Estimated by a model fitted to DFT

surrogate r2SCAN meta-GGA gives Ag$_\text{i}$ migration in ZnO (space group #186) (wurtzite, +2 charge state) a migration barrier of 0.52 eV.